amorphous Ga0.85Sn0.09In0.03W0.03Ox was studied in ML-r2SCAN+rVV10 (remark: a learned potential made the glass), where its elastic modulus (E) equals 117 GPa.